Rough figures, taken from calculations and perturbed at random.

What does approximate r2SCAN (VASP, relaxed) give for the change in n-type Schottky barrier height of Sb_Ge in the amorphous layer of the a-Ti0.33(Si,Ge)0.67/Si0.5Ge0.5 contact (sample 1, site 7, neighbors: 4 Ti + 2 Ge)? 0.0 eV.
Result for Sb_Si at the a-Ti0.50Si0.50/Si contact (plane 4, site 1, 4 Si neighbours, sample 14), approximate r2SCAN (VASP, relaxed, k points: 4, spin orbit: False) level, change in n-type Schottky barrier height: -0.30 eV.
Turning to Ga for Si in plane 3 (site 1, with 3 Ge and 1 Si as neighbours) at a contact of amorphous Ti0.33(Si,Ge)0.67 on Si0.5Ge0.5, sample 4, the approximate r2SCAN (Ansatz, unrelaxed) change in n-type Schottky barrier height amounts to 0.48 eV.
For substitutional In on Ge site 4, coordinated by 1 Ti, 1 Ge and 3 Si, in atomic layer 3 of the Si0.5Ge0.5/amorphous Ti0.33(Si,Ge)0.67 interface (sample 4), the change in n-type Schottky barrier height expected from approximate r2SCAN (VASP, relaxed, cells: 2, spin orbit: False) is about 0.43 eV.
For In_Si at the a-Mo0.33Si0.67/Si contact (plane 4, site 1, 4 Si neighbours, sample 4), approximate r2SCAN (VASP, relaxed, spin orbit: False) gives the change in n-type Schottky barrier height as about 0.3 eV.
The approximate r2SCAN (VASP, relaxed) value of the change in n-type Schottky barrier height for S for Ge in plane 3 (site 8, with 2 Ge and 2 Si as neighbours) at a contact of amorphous Ti0.50(Si,Ge)0.50 on Si0.5Ge0.5, wide sample 7 is -0.33 eV.
For substitutional Sb on Ge site 4, coordinated by 2 Ti, 2 Ge and 1 Si, in atomic layer 1 of the Si0.5Ge0.5/amorphous Ti0.33(Si,Ge)0.67 interface (sample 2), the approximate HSE06 with spin–orbit coupling change in n-type Schottky barrier height is about -0.2 eV.
Property: change in n-type Schottky barrier height; system: S for Si in plane 4 (site 1, with 1 Ge and 3 Si as neighbours) at a contact of amorphous Ti0.33(Si,Ge)0.67 on Si0.5Ge0.5, sample 4; approximate HSE06 with spin–orbit coupling value: about -0.51 eV.
We report the approximate HSE06 with spin–orbit coupling change in n-type Schottky barrier height for Sn for Si in plane 2 (site 1, with 4 Si as neighbours) at a contact of amorphous Ni0.50Si0.50 on Si, sample 4 as about -0.04 eV.
For B_Si at the a-Ti0.50Si0.50/Si contact (plane 5, site 1, 4 Si neighbours, sample 1), the change in n-type Schottky barrier height expected from approximate r2SCAN (VASP, relaxed, k points: 4) is about 0.84 eV.
Modelling Ga for Ge in the film (site 15, with 5 Ti, 2 Ge and 2 Si as neighbours) at a contact of amorphous Ti0.50(Si,Ge)0.50 on Si0.5Ge0.5, wide sample 4 with approximate r2SCAN (Ansatz, on VASP's structure), one finds that the change in n-type Schottky barrier height is -0.03 eV.
